Machine-learning estimates, not calculations

[ML-HSE06 hybrid DFT] monoclinic hafnium oxide in P2₁/c, Oᵢ–Al_Hf: E_bind (Al_Hf¹⁻ + Oᵢ¹⁺ -> (Al_Hf–Oᵢ)⁰, positive = bound) = 1.2 eV
[ML-estimated HSE06 hybrid DFT] wurtzite gallium nitride, F_N–As_Ga: E_bind (As_Ga⁰ + F_N²⁺ -> (As_Ga–F_N)²⁺, positive = bound) = 1.48 eV